Machine-learning estimates, not calculations

compound & functional & remark & result \\
\hline
Pt3Sn(111) on MoO3(100) (molybdite structure) & ML-estimated r²SCAN+rVV10 & this method failed a lab check: a work of adhesion's change between two substrates & reversible work per unit area to separate the interface into two free surfaces 0.72 J m⁻² \\
P63/mmc SrCuAs(10-12) on I41/amd Mg2NF(101) & ML-estimated r²SCAN+rVV10 & - & work per unit area to separate the interface into two free surfaces 1.03 J m⁻² \\
rhombohedral KErS2(10-11)/orthorhombic Sb2S3(101) junction & ML-estimated r²SCAN+rVV10 & - & work per unit area to separate the interface into two free surfaces 0.55 J m⁻² \\
hexagonal Re(0001)/orthorhombic Co2Si(100) junction & ML-estimated r²SCAN+rVV10 & - & work per unit area to separate the interface into two free surfaces 5.11 J m⁻² \\